La3GeS4 in P-62c, neutral S vacancy, S-rich / ML-r2SCAN / formation energy E$_f$ 3.92 eV
YNi$_8$ in I4/mmm, neutral Ni vacancy defect (VNi), Ni-rich / ML-r2SCAN / formation energy E$_f$ 0.83 eV
Nb$_7$Tc$_{21}$Ge$_2$B$_8$ in P2/c, neutral Ge vacancy defect (VGe), Ge-rich / ML-r2SCAN / formation energy E$_f$ 2.82 eV
monoclinic strontium iron tungstate, neutral O vacancy defect (VO), O-rich / ML-r2SCAN / formation energy E$_f$ 5.40 eV